* KInBiSb2P (space group Pnma), vacancy on the P sublattice: ML-DFT-HSE06 (remark: further charges may be stable) (+/0) charge transition level above the VBM 0.41 eV
* BiRuSe (space group P21/c), F dopant on a Se site: ML-r²SCAN with HSE06 band edges (remark: further charges may be stable) (+/0) charge transition level above the VBM 0.51 eV
* Zn3O(SO4)2 (zinc oxysulfate) (space group P21/m), N dopant on an O site: ML-DFT-HSE06 (remark: further charges may be stable) (+/0) charge transition level above the VBM 0.65 eV
* ordered CdTe0.25Se0.75 (space group R3m), interstitial H: ML-DFT-HSE06 (remark: further charges may be stable) (+/0) charge transition level above the VBM 0.92 eV